Properties predicted by machine learning for real and hypothetical materials (not simulated directly):

SrRhSn (space group P213) by ML-r2SCAN → estimated E_g 0.00 eV